# Properties predicted by machine learning

ML-r2SCAN+rVV10 run on amorphous Ni45Ga30Ti25 oxide (remark: a learned potential made the glass) finished: ρ = 4.96 g cm⁻³
ML-r2SCAN+rVV10 run on a-HfO2–SiO2–Al2O3 (51.4 mol% HfO2, 34.3 mol% SiO2, 14.3 mol% Al2O3) (remark: a learned potential made the glass) finished: ρ = 5.84 g cm⁻³
ML-DFT-r2SCAN run on amorphous Mo67Nb21Ni12 alloy (at.%) (remark: a learned potential made the glass) finished: ρ = 9.50 g cm⁻³
ML-r2SCAN+rVV10 run on a-SiO2–Al2O3–MgO (69.7 mol% SiO2, 14.3 mol% Al2O3, 16 mol% MgO) (remark: a learned potential made the glass) finished: ρ = 2.52 g cm⁻³
ML-r2SCAN+rVV10 run on amorphous Ge51Zr23Y16Lu10 oxide (remark: a learned potential made the glass) finished: ρ = 5.25 g cm⁻³
ML-r2SCAN+rVV10 run on a-TeO2–Bi2O3–Ta2O5 (78 mol% TeO2, 15.9 mol% Bi2O3, 6.1 mol% Ta2O5) (remark: a learned potential made the glass) finished: ρ = 6.58 g cm⁻³
ML-r2SCAN+rVV10 run on a-In16As14Te37Se33 (at.%) (remark: a learned potential made the glass) finished: ρ = 5.36 g cm⁻³
ML-r2SCAN+rVV10 run on a-Ta2O5–HfO2–SiO2 (49.3 mol% Ta2O5, 37.3 mol% HfO2, 13.4 mol% SiO2) (remark: a learned potential made the glass) finished: ρ = 7.46 g cm⁻³
ML-r2SCAN+rVV10 run on a-In25Ge6Sb40S29 (at.%) (remark: a learned potential made the glass) finished: ρ = 5.45 g cm⁻³
ML-r2SCAN+rVV10 run on a-Al2O3–TiO2–Ta2O5–Lu2O3 (46.3 mol% Al2O3, 34.7 mol% TiO2, 13.2 mol% Ta2O5, 5.8 mol% Lu2O3) (remark: a learned potential made the glass) finished: ρ = 4.92 g cm⁻³
ML-r2SCAN+rVV10 run on amorphous Si40Pd34P17Al9 oxide (remark: a learned potential made the glass) finished: ρ = 3.44 g cm⁻³
ML-r2SCAN+rVV10 run on amorphous Ta46W40Bi14 oxide (remark: a learned potential made the glass) finished: ρ = 6.65 g cm⁻³